Machine-learning estimates, not calculations

According to surrogate HSE06, Zn on the In sublattice directly beside the Nb_In substitutional defect in bixbyite In2O3 has a Fermi-level-dependent binding energy at mid-gap of 1 eV.
According to ML-HSE06, I on O's site next to interstitial Fe in monoclinic HfO2 (remark: shallow levels aren't counted) has a +5/+4 thermodynamic level (from VBM) of 0.61 eV.
At the estimated HSE06 level, an extra, interstitial Co atom beside a Be atom at an interstitial site in wurtzite GaN (remark: shallow levels aren't counted) shows a E(+3/+1) − E_VBM of 2.8 eV.
At the estimated HSE06 level, a nearest-neighbor pair of a Fe interstitial and Te in place of one Ge atom in germanium (remark: shallow levels aren't counted) shows a transition level above valence band (+2/+1) of 0.64 eV.
According to ML-estimated HSE06, Mo(i) [0] in monoclinic ZrO2 has a kinetic barrier to long-range diffusion of 2.76 eV.
At the surrogate HSE06 level, I on the O site next to a H atom at an interstitial site in rutile TiO2 (P42/mnm) shows a pair binding energy at total charge +5 of 0.1 eV.
At the ML-predicted HSE06 level, Ge on the Si sublattice next to the Y-on-Si substitution in 4H-SiC shows a binding energy of the 0 complex of -0.01 eV.
According to ML-estimated HSE06, a complex of yttrium in place of one gallium atom and an extra, interstitial copper atom in zinc-blende GaAs has a complex binding energy with E_F at the valence band's top of 0.19 eV.
According to surrogate HSE06, Cd substituting for Al next to Ge in place of one Al atom in α-Al2O3 has a binding energy (positive if they attract) (between neutral defects) of 5.55 eV.
According to surrogate HSE06, interstitial H next to interstitial Na in diamond cubic Si has an energy released by the reaction H_i(+1) + Na_i(+1) → H_i–Na_i(+2) of -0.32 eV.
According to ML-predicted HSE06, a complex of Sb at a La site and a missing La atom in hexagonal La2O3 (P-3m1) (remark: shallow levels aren't counted) has a -3/-5 ionization level above the VBM of 4.57 eV.
According to estimated HSE06, the Li interstitial adjacent to a single Mn atom replacing Ga in monoclinic Ga2O3 has a binding energy at E_F = the host's own trapped hole's level of -0.67 eV.
According to estimated HSE06, a vacancy of Hf next to interstitial F in HfZrO4 (Pc) (an ordered alloy) has a binding energy (positive if they attract) (v_Hf(-2) + F_i(-1) → v_Hf–F_i(-3)) of 1.53 eV.
At the estimated HSE06 level, Ag on Ga's site next to Ti on Ga's site in InGaZnO4 (P2/m) (an ordered alloy) shows an equilibrium binding energy at the conduction band's bottom of 0.95 eV.
At the estimated HSE06 level, C on the O sublattice paired with an interstitial N atom at nearest-neighbour distance in wurtzite ZnO shows a binding energy of the +4 complex of 3.25 eV.
According to estimated HSE06, the nearest-neighbour pair of Cr at an interstitial site and substitutional Au on the C site in diamond has a binding energy (positive if they attract) (Au_C(-1) + Cr_i(+1) → Au_C–Cr_i(0)) of 4.82 eV.